Estimated by a model fitted to DFT

## Nb3B4 (001) grown on Ba2PbO4 (110)
ML-r²SCAN+rVV10 results
remark: this method failed a lab check: work of separation
work per unit area to separate the interface into two free surfaces: 4 J/m²

## ZnAl2Te4 (100) grown on BiOBr (001)
ML-r²SCAN+rVV10 results
work per unit area to separate the interface into two free surfaces: 0.1 J/m²

## P63/mmc Dy(0001) on P63mc GaN(0001)A
ML-r²SCAN+rVV10 results
remark: this method failed a lab check: work of separation
work per unit area to separate the interface into two free surfaces: 4 J/m²

## Al (110) grown on CuGaSe2 (101)
ML-r²SCAN+rVV10 results
remark: this method failed a lab check: work of separation
work per unit area to separate the interface into two free surfaces: 1.1 J/m²

## Pnma SrHfO3(001) on P-4m2 AlInP2(112) [zincblende (110)]
ML-r²SCAN+rVV10 results
work per unit area to separate the interface into two free surfaces: 1.6 J/m²

## YZn (111) grown on Pt2Si3 (0001)
ML-r²SCAN+rVV10 results
work per unit area to separate the interface into two free surfaces: 3.2 J/m²

## Pnma Pd3B(001) on P21/c MoO2(10-1)
ML-r²SCAN+rVV10 results
work per unit area to separate the interface into two free surfaces: 1.3 J/m²

## TiAl3 (112) grown on Si2N2O (110)
ML-r²SCAN+rVV10 results
remark: this method failed a lab check: work of separation
work per unit area to separate the interface into two free surfaces: 2.2 J/m²

## I4/mcm Nb5Si3(100) on Aea2 Si2CN4(100)
ML-r²SCAN+rVV10 results
remark: this method failed a lab check: work of separation
work per unit area to separate the interface into two free surfaces: 2.3 J/m²

## Im-3m V(110) on C2/m TaSb2(20-1)
ML-r²SCAN+rVV10 results
work per unit area to separate the interface into two free surfaces: 3.1 J/m²

## LuMg (111) grown on PtSn2 (110)
ML-r²SCAN+rVV10 results
work per unit area to separate the interface into two free surfaces: 2.5 J/m²

## LaGa2 (10-12) grown on WC (10-10)
ML-r²SCAN+rVV10 results
work per unit area to separate the interface into two free surfaces: 2.7 J/m²

## TaRu (110) grown on TiNb3O6 (10-11)
ML-r²SCAN+rVV10 results
remark: this method failed a lab check: work of separation
work per unit area to separate the interface into two free surfaces: 2.1 J/m²

## Ag (111) grown on YH2 (110)
ML-r²SCAN+rVV10 results
work per unit area to separate the interface into two free surfaces: 1.5 J/m²

## PdAs2 (100) grown on YGe3 (010)
ML-r²SCAN+rVV10 results
work per unit area to separate the interface into two free surfaces: 2.3 J/m²

## ZrRh3 (111) grown on ScNi2 (110)
ML-r²SCAN+rVV10 results
work per unit area to separate the interface into two free surfaces: 4.3 J/m²

## Zn (0001) grown on W2B (001)
ML-r²SCAN+rVV10 results
work per unit area to separate the interface into two free surfaces: 3.5 J/m²

## Au (110) grown on Pt2Ge (10-11)
ML-r²SCAN+rVV10 results
work per unit area to separate the interface into two free surfaces: 2.5 J/m²

## GaP (110) grown on RbLaO2 (0001)
ML-r²SCAN+rVV10 results
work per unit area to separate the interface into two free surfaces: 0.3 J/m²

## NiSi2 (110) grown on Bi2O2Se (103)
ML-r²SCAN+rVV10 results
remark: this method failed a lab check: work of separation
work per unit area to separate the interface into two free surfaces: 1.1 J/m²

## MoP (10-10) grown on RbAlF4 (001)
ML-r²SCAN+rVV10 results
remark: this method failed a lab check: work of separation
work per unit area to separate the interface into two free surfaces: 0.2 J/m²

## Ti2AlC (0001) grown on NiS (11-20)
ML-r²SCAN+rVV10 results
work per unit area to separate the interface into two free surfaces: 4 J/m²

## HfB12 (110) grown on SrMg (100)
ML-r²SCAN+rVV10 results
work per unit area to separate the interface into two free surfaces: 3.1 J/m²

## ZrTe3 (001) grown on Nb2Se (100)
ML-r²SCAN+rVV10 results
work per unit area to separate the interface into two free surfaces: 1 J/m²

## Ti4O5 (101) grown on ZrTe (11-20)
ML-r²SCAN+rVV10 results
work per unit area to separate the interface into two free surfaces: 2.2 J/m²

## FeAs2 (001) grown on CaMg2N2 (0001)
ML-r²SCAN+rVV10 results
work per unit area to separate the interface into two free surfaces: 1.3 J/m²

## SrCaGe (001) grown on Sr2Sn (100)
ML-r²SCAN+rVV10 results
work per unit area to separate the interface into two free surfaces: 0.8 J/m²

## Pm-3n Nb3Pt(100) on P-43m Cu3NbSe4(100)
ML-r²SCAN+rVV10 results
remark: this method failed a lab check: work of separation
work per unit area to separate the interface into two free surfaces: 2 J/m²

## Ca3SnO (110) grown on SrBiO3 (010)
ML-r²SCAN+rVV10 results
work per unit area to separate the interface into two free surfaces: 2.2 J/m²

## HoTl (100) grown on ScAl3 (100)
ML-r²SCAN+rVV10 results
work per unit area to separate the interface into two free surfaces: 2.5 J/m²

## TiO2 (100) [P4_2/mnm] grown on Pb3O4 (110)
ML-r²SCAN+rVV10 results
work per unit area to separate the interface into two free surfaces: 0.3 J/m²

## SrHg (110) grown on CuGaSe2 (101)
ML-r²SCAN+rVV10 results
remark: this method failed a lab check: work of separation
work per unit area to separate the interface into two free surfaces: 1.4 J/m²